Estimates for ideal, clean interfaces

1. orthorhombic dimolybdenum carbide (101)/rhombohedral strontium nitride bromide (0001) interface: surrogate r2SCAN+rVV10 (remark: this method failed a lab check: work of separation) work of separation 0.7 J/m²
2. P63/mmc Mo2GaC(0001) on P63/mmc K3Sb(10-10): surrogate r2SCAN+rVV10 (remark: this method failed a lab check: work of separation) work of separation 1.24 J/m²
3. Pm-3m LaSn3(100) on I-4 Cu2ZnSnS4(100): surrogate r2SCAN+rVV10 (remark: this method failed a lab check: work of separation) work of separation 1.49 J/m²
4. FeSi-type rhodium silicide (110)–thallium (0001) interface: surrogate r2SCAN+rVV10 (remark: this method has passed no lab check, and failed one on pairs that react) work of separation 1.39 J/m²
5. face-centered cubic aluminum (100)/orthorhombic Na2PtO2 (011) interface: surrogate r2SCAN+rVV10 (remark: this method failed a lab check: work of separation) work of separation 0.61 J/m²
6. cubic NiMnSb (100)/cubic ZrRh3 (100) interface: surrogate r2SCAN+rVV10 work of separation 4.11 J/m²
7. trigonal dititanium oxide (0001)/cubic copper(I) iodide (100) interface: surrogate r2SCAN+rVV10 (remark: this method failed a lab check: work of separation) work of separation 2.12 J/m²
8. palmierite-type strontium orthovanadate (01-12)/rhombohedral lanthanum aluminate (11-20) interface: surrogate r2SCAN+rVV10 work of separation 1.19 J/m²
9. P-3m1 NiTe2(0001) on I-42d AgGaS2(101): surrogate r2SCAN+rVV10 (remark: this method failed a lab check: work of separation) work of separation 0.44 J/m²
10. monoclinic zinc diarsenide (100)/tetragonal Ga2AsP (001) [zincblende (100)] interface: surrogate r2SCAN+rVV10 work of separation 1.03 J/m²
11. gallium oxide (010) (β-gallia type)–lanthanum (001) interface: surrogate r2SCAN+rVV10 (remark: this method failed a lab check: a work of adhesion's change between two substrates) work of separation 3.2 J/m²
12. CsCl-type TiRe (110)/hexagonal nickel antimonide (10-10) interface: surrogate r2SCAN+rVV10 work of separation 2.72 J/m²
13. Fm-3m Co2MnGa(100) on Fm-3m Au(100): surrogate r2SCAN+rVV10 work of separation 3.8 J/m²
14. orthorhombic Y4C5 (100)/cubic iridium (100) interface: surrogate r2SCAN+rVV10 work of separation 3.21 J/m²
15. face-centered cubic palladium (111)/tetragonal diiron boride (101) interface: surrogate r2SCAN+rVV10 work of separation 3.94 J/m²
16. monoclinic arsenic telluride (100)/PbFCl-type lanthanum fluorosulfide (001) interface: surrogate r2SCAN+rVV10 work of separation 0.32 J/m²
17. rock-salt niobium nitride (100)/cubic niobium monoxide (110) interface: surrogate r2SCAN+rVV10 work of separation 1.79 J/m²
18. anti-ThCr2Si2-type Gd2BiO2 (001)/tetragonal yttrium disilicide (001) interface: surrogate r2SCAN+rVV10 work of separation 2.32 J/m²
19. Fm-3m Th(100) on Pbcn Mo2C(010): surrogate r2SCAN+rVV10 work of separation 4.05 J/m²
20. cubic VFeSb (100)/cubic magnesium sulfide (100) interface: surrogate r2SCAN+rVV10 work of separation 1.18 J/m²
21. hexagonal SrPd5 (0001)/orthorhombic Bi2MoO6 (120) interface: surrogate r2SCAN+rVV10 (remark: this method failed a lab check: work of separation) work of separation 1.43 J/m²
22. rutile-type osmium dioxide (101)–potassium (110) interface: surrogate r2SCAN+rVV10 (remark: this method has passed no lab check, and failed one on pairs that react) work of separation 1.16 J/m²
23. cubic niobium-germanium (100)/orthorhombic platinum monogermanide (001) interface: surrogate r2SCAN+rVV10 work of separation 3.53 J/m²
24. cubic titanium nitride (100)/cubic Hg3S2Cl2 (100) interface: surrogate r2SCAN+rVV10 (remark: this method failed a lab check: work of separation) work of separation 1.27 J/m²
25. cubic Ir3Ge7 (110)/cubic barium stannate (100) interface: surrogate r2SCAN+rVV10 (remark: this method failed a lab check: work of separation) work of separation 1.43 J/m²
26. orthorhombic hafnium monosilicide (001)/tetragonal bismuth oxyselenide (112) interface: surrogate r2SCAN+rVV10 (remark: this method failed a lab check: work of separation) work of separation 1.92 J/m²
27. oP10-CrB4 (101)/cubic LaRu2 (100) interface: surrogate r2SCAN+rVV10 work of separation 3.43 J/m²
28. rhombohedral trinickel diselenide (01-12)/tetragonal silver gallium selenide (103) interface: surrogate r2SCAN+rVV10 (remark: this method failed a lab check: work of separation) work of separation 0.91 J/m²
29. β-BiF3 (100)/cubic strontium oxide (100) interface: surrogate r2SCAN+rVV10 work of separation 0.86 J/m²
30. body-centered cubic tungsten (111)/hexagonal niobium nitride (10-11) interface: surrogate r2SCAN+rVV10 work of separation 5.1 J/m²
31. cubic chromium nitride (100)/PbFCl-type lanthanum fluorosulfide (001) interface: surrogate r2SCAN+rVV10 work of separation 0.77 J/m²
32. monoclinic niobium pentoxide (001)/orthorhombic lead bromide (101) interface: surrogate r2SCAN+rVV10 work of separation 0.43 J/m²